Machine-learning estimates for known or invented materials (not first-principles results):

At the ML-HSE06 level, rubidium scandium double tungstate in P2/c, monoclinic shows an estimated band gap of 4.96 eV.

According to ML-HSE06, Ga2Cs3P3 in P2_1/m, monoclinic has an estimated band gap of 1.96 eV.

At the ML-DD-RSH-CAM with spin-orbit coupling level, Bi2Ge3S6 in C2/m, monoclinic shows an estimated band gap of 0.62 eV.

At the ML-DD-RSH-CAM with spin-orbit coupling level, Na2AsS3 in C2/m, monoclinic shows an estimated band gap of 4.05 eV.

At the ML-HSE06 level, ScMnBi2O6 in Pc, monoclinic shows an estimated band gap of 2.70 eV.

At the ML-HSE06 level, Fr4Cs2Mn3F15 in Amm2 shows an estimated band gap of 3.65 eV.

According to ML-HSE06, SnTlS2F in P2_1/m, monoclinic has an estimated band gap of 1.79 eV.

At the ML-HSE06 level, Sn6Au6La in Cmcm, orthorhombic shows an estimated band gap of 0.00 eV.

At the ML-HSE06 level, CuPoSeCl in P21/c shows an estimated band gap of 1.43 eV.

According to ML-HSE06, ZrRu2As in Fm-3m, cubic has an estimated band gap of 0.00 eV.

At the ML-HSE06 level, W4Nb4CrBa7O24 in C2, monoclinic shows an estimated band gap of 0.64 eV.

According to ML-HSE06, K3SF in R3 has an estimated band gap of 3.49 eV.

At the ML-HSE06 level, LiAcSbH in P3m1 shows an estimated band gap of 1.74 eV.

At the ML model of an optimally tuned hybrid with spin-orbit coupling level, HgZnO2 in R-3m, rhombohedral shows an estimated band gap of 2.44 eV.

At the ML-HSE06 level, HfGaF5 in C2/c, monoclinic shows an estimated band gap of 5.17 eV.

According to ML-HSE06, GaNaK2Sb2 in Ibam, orthorhombic has an estimated band gap of 1.19 eV.